monoclinic CaCo3MoO3F8 [No. 4]; ML-r2SCAN+U; conduction-band effective mass 20.3 m₀